A fitted model's guesses for known or invented materials.

According to ML-r²SCAN+rVV10, CuZn (110)/SiC (10$\bar{1}$0) (4H type) (remark: this method failed a lab check) has an interfacial work of separation of 2.66 J m⁻².
According to ML-r²SCAN+rVV10, K (110)/scheelite-structured CaWO$_4$ (001) (remark: this method failed a lab check) has an interfacial work of separation of 0.40 J m⁻².
At the ML-r²SCAN+rVV10 level, Re (0001)/Mo-terminated A15-structured Mo$_3$Si (001) (remark: this method failed a lab check) shows an interfacial work of separation of 4.53 J m⁻².
According to ML-r²SCAN+rVV10, Ce (001)/anti-rutile-structured Ti$_2$N (110) (remark: this method failed a lab check) has an interfacial work of separation of 2.91 J m⁻².
According to ML-r²SCAN+rVV10, CuPd (110)/CrB-structured VB (101) (remark: this method failed a lab check) has an interfacial work of separation of 3.87 J m⁻².
According to ML-r²SCAN+rVV10, Sb(0001) on Li3PO4(110) (lithiophosphate structure) (remark: this method failed a lab check) has an interfacial work of separation of 0.21 J m⁻².
At the ML-r²SCAN+rVV10 level, AgMg(110) on YTaO4(−111) (M′-fergusonite structure) (remark: this method failed a lab check) shows an interfacial work of separation of 0.86 J m⁻².
At the ML-r²SCAN+rVV10 level, CuAu(101) on MgWO4(−111) (wolframite structure) (remark: this method failed a lab check) shows an interfacial work of separation of 0.63 J m⁻².
According to ML-r²SCAN+rVV10, Ga(010) on ZrO2-ended BaZrO3(001) (cubic perovskite structure) (remark: this method failed a lab check) has an interfacial work of separation of 0.93 J m⁻².
According to ML-r²SCAN+rVV10, Ga (010)/V-terminated A15-structured V$_3$Si (001) (remark: this method failed a lab check) has an interfacial work of separation of 3.05 J m⁻².
At the ML-r²SCAN+rVV10 level, Mg (0001)/orthorhombic perovskite-structured LaScO$_3$ (010) (remark: this method failed a lab check) shows an interfacial work of separation of 1.41 J m⁻².
According to ML-r²SCAN+rVV10, Au(001) on Co-ended CoSi(111) (FeSi structure) (remark: this method failed a lab check) has an interfacial work of separation of 2.66 J m⁻².
According to ML-r²SCAN+rVV10, Ag(001) on Mo-ended MoC(0001) (tungsten carbide structure) (remark: this method failed a lab check) has an interfacial work of separation of 2.91 J m⁻².
According to ML-r²SCAN+rVV10, RuAl(110) on Na2O(111) (antifluorite structure) (remark: this method failed a lab check) has an interfacial work of separation of 0.61 J m⁻².
According to ML-r²SCAN+rVV10, Pt (001)/TaN-terminated ε-Fe2N-structured Ta$_2$N ($\bar{1}$2$\bar{1}$1) (remark: this method failed a lab check) has an interfacial work of separation of 5.22 J m⁻².
According to ML-r²SCAN+rVV10, Sb (0001)/anti-rutile-structured Ti$_2$N (110) (remark: this method failed a lab check) has an interfacial work of separation of 2.35 J m⁻².